Values estimated by a neural network for materials that may not exist (not first-principles results).

Within ML-r2SCAN+rVV10 with HSE06 band edges, InF3(01-12) (R-3c) on a LiCoO2(0001) (R-3m) substrate is found to have a VBO (InF3 relative to LiCoO2) of -4.6 eV.
Within ML-r2SCAN+rVV10 with HSE06 band edges, MgAs4(100) (P4_12_12) on an InN(11-20) (P6_3mc) substrate is found to have a VBO (MgAs4 relative to InN) of 0.9 eV.
Cmc21 BaZnF4(010) on R-3c AlF3(11-20), fit 2 was studied in ML-r2SCAN+rVV10 with HSE06 band edges, where its VBO (BaZnF4 relative to AlF3) equals 1.6 eV.
Within ML-r2SCAN+rVV10 with HSE06 band edges, BiOF(001) (P4/nmm) on a Tm2O2S(01-11) (P-3m1) substrate (remark: 4f levels left out) is found to have a VBO (BiOF relative to Tm2O2S) of -2.1 eV.
Within ML-r2SCAN+rVV10 with HSE06 band edges, Pr2O3(100) (Ia-3) on a MoS2(0001) (R3m) substrate (remark: 4f levels left out) is found to have a VBO (Pr2O3 relative to MoS2) of -0.4 eV.
BaSnF6(11-20) (R-3) on a SmSI(0001) (R-3m) substrate was studied in ML-r2SCAN+rVV10 with HSE06 band edges (remark: 4f levels left out), where its VBO (BaSnF6 relative to SmSI) equals -4.5 eV.
Within ML-r2SCAN+rVV10 with HSE06 band edges, HfSiO4(101) (I4_1/amd) on a CuInSe2(110) (I-42d) substrate is found to have a VBO (HfSiO4 relative to CuInSe2) of -2.8 eV.
Sm2O2Se(01-11) (P-3m1) on a BaMg2Sb2(10-11) (P-3m1) substrate was studied in ML-r2SCAN+rVV10 with HSE06 band edges (remark: 4f levels left out), where its VBO (Sm2O2Se relative to BaMg2Sb2) equals -1.5 eV.